Estimated by a model fitted to DFT

Compound & Functional & Remark & Interfacial work of separation [J/m2] \\
\hline
P63/mmc WS2(0001) on Fm-3m CaS(100) & ML-predicted r2SCAN+rVV10 & - & 0.3 \\
Fddd TiGe2(111) on P63/mmc Cr2AlC(0001) & ML-predicted r2SCAN+rVV10 & - & 3.82 \\
marcasite-type NiSb2(010)/α-Al(111) & ML-predicted r2SCAN+rVV10 & - & 1.15 \\
Pm-3n V3Ge(111) on P-3m1 Ag2BaS2(0001) & ML-predicted r2SCAN+rVV10 & this method failed a lab check: work of separation & 2.24 \\
P-421c Pd4S(110) on Fm-3m NiO(100) & ML-predicted r2SCAN+rVV10 & this method failed a lab check: work of separation & 1.67 \\
tetragonal Ti5Te4(110)/orthorhombic Cu3Sn(100) & ML-predicted r2SCAN+rVV10 & - & 1.04 \\
antifluorite Na2Te(110)/orthorhombic Sr3GeO(100) & ML-predicted r2SCAN+rVV10 & - & 0.65 \\
Fm-3m Yb(100) on I4/mmm K2MgH4(001) & ML-predicted r2SCAN+rVV10 & this method failed a lab check: work of separation & 0.45 \\
P4/mmm PdHg(110) on Cmcm HfSi2(021) & ML-predicted r2SCAN+rVV10 & - & 2.14 \\
face-centered cubic Pt(100)/cubic PtAl(110) & ML-predicted r2SCAN+rVV10 & - & 4.35 \\
face-centered cubic Pb(111)/orthorhombic Ni2Si(001) & ML-predicted r2SCAN+rVV10 & - & 2.09 \\
Ir(001) deposited on Ti-terminated Ti2AlC(0001) (211 MAX structure) & ML-predicted r2SCAN+rVV10 & this method has passed no lab check, and failed one on pairs that react & 6.98 \\
cubic HfN(100)/SiO2(110) [I-42d] & ML-predicted r2SCAN+rVV10 & this method failed a lab check: work of separation & 1.75 \\
rhombohedral Bi(01-12)/cubic CeO2(111) & ML-predicted r2SCAN+rVV10 & this method failed a lab check: work of separation & 0.57 \\
hexagonal MoC(10-10)/bct Pa(101) & ML-predicted r2SCAN+rVV10 & - & 5.49 \\
tetragonal KrF2(112)/tetragonal PbF4(001) & ML-predicted r2SCAN+rVV10 & - & 0.24 \\